Estimates for ideal, clean interfaces

## film of AlB2-type YSi2(10-11) on MoP(0001)
ML-estimated r2SCAN+rVV10 results
work of separation W_sep: 4 J m-2